Neural-network predictions for real and hypothetical materials (not simulated directly)

| crystal | functional | contact potential difference [eV] |
|---|---|---|
| hexagonal Co (10-10) grown on MAX-phase Zr2InN (0001) | ML-r2SCAN+rVV10 | 0.25 |
| rhombohedral Ni3S2 (21-31) grown on hexagonal Tc (10-10), fit 3 | ML-r2SCAN+rVV10 | 0.22 |
| bcc Na (110) grown on α-Po (100), fit 2 | ML-r2SCAN+rVV10 | -1.73 |
| P-6m2 NbN(10-10) on P63/mcm Ti5Si3(10-10) | ML-r2SCAN+rVV10 | 1.91 |
| tetragonal TiGa3 (001) grown on fcc Ni (110) | ML-r2SCAN+rVV10 | -0.07 |
| cubic HfN (100) grown on monoclinic Nb2Se3 (10-1) | ML-r2SCAN+rVV10 | -2.60 |
| cubic Ir (111) grown on orthorhombic YGe (010), fit 3 | ML-r2SCAN+rVV10 | 2.81 |
| hexagonal Ta2AlC (0001) grown on orthorhombic ScSi (111) | ML-r2SCAN+rVV10 | 0.98 |
| P63/mmc Ti2AlC(0001) on Pm-3n V3Si(110) | ML-r2SCAN+rVV10 | 0.70 |
| α-MoB (001) grown on cubic ZrRu (100) | ML-r2SCAN+rVV10 | 0.51 |
| tetragonal WSi2 (001) grown on hexagonal Ru (10-10) | ML-r2SCAN+rVV10 | -0.26 |
| orthorhombic PtSi (101) grown on hexagonal MnSb (10-10) | ML-r2SCAN+rVV10 | 0.43 |
| tetragonal Pd4Se (110) grown on cubic TaN (100) | ML-r2SCAN+rVV10 | 1.70 |
| P63/mmc Tb(10-11) on P6/mmm TaB2(10-11) | ML-r2SCAN+rVV10 | -1.24 |
| cubic HfRu (100) grown on D022 NbGa3 (001) | ML-r2SCAN+rVV10 | -0.30 |
| pyrite-type PdSb2 (110) grown on hexagonal Nb4AlC3 (0001) | ML-r2SCAN+rVV10 | -0.03 |